# Estimates from a network trained on simulations for materials that may not exist (not simulated directly)

[ML-r2SCAN+rVV10 with HSE06 band edges] Ag₂O (100) [Pn3̄m]/InSe (0001) [R3m] heterojunction: valence offset (film less substrate) = 0.46 eV
[ML-r2SCAN+rVV10 with HSE06 band edges] SrO (100) [Fm3̄m]/SiC₂N₄ (110) [Pn3̄m] heterojunction: valence offset (film less substrate) = 1.63 eV
[ML-r2SCAN+rVV10 with HSE06 band edges] ZnTe (100) [F4̄3m]/SrTiN₂ (001) [P4/nmm] heterojunction: valence offset (film less substrate) = 0.35 eV
[ML-r2SCAN+rVV10 with HSE06 band edges] AlN (112̄0) [P6₃mc]/YNiSb (110) [F4̄3m] heterojunction: valence offset (film less substrate) = -2.96 eV
[ML-r2SCAN+rVV10 with HSE06 band edges] LaAlO₃ (101̄4) [R3̄c]/SiO₂ (101̄1) [P3₂21] heterojunction, lattice match 2: valence offset (film less substrate) = 1.57 eV
[ML-r2SCAN+rVV10 with HSE06 band edges] Ca₃PN (110) [Pm3̄m]/CuGaS₂ (110) [I4̄2d] heterojunction: valence offset (film less substrate) = 1.13 eV
[ML-r2SCAN+rVV10 with HSE06 band edges] Ba₂ZnSb₂ (110) [Ibam]/CuI (100) [F4̄3m] heterojunction: valence offset (film less substrate) = 1.19 eV
[ML-r2SCAN+rVV10 with HSE06 band edges] R3m InSe(0001) on I-42d CuBSe2(103): valence offset (film less substrate) = -0.41 eV
[ML-r2SCAN+rVV10 with HSE06 band edges] Nb₂O₅ (100) [C2/c]/SiGe (110) [F4̄3m] heterojunction: valence offset (film less substrate) = -3.55 eV
[ML-r2SCAN+rVV10 with HSE06 band edges] GaSe (0001) [P6̄m2]/Li₂CN₂ (101) [I4/mmm] heterojunction: valence offset (film less substrate) = -0.17 eV
[ML-r2SCAN+rVV10 with HSE06 band edges] BP (110) [F4̄3m]/Si (110) [Fd3̄m] heterojunction, lattice match 2: valence offset (film less substrate) = -0.10 eV
[ML-r2SCAN+rVV10 with HSE06 band edges] BP (110) [F4̄3m]/Ba₂CaWO₆ (112) [I4/m] heterojunction, lattice match 3: valence offset (film less substrate) = 3.03 eV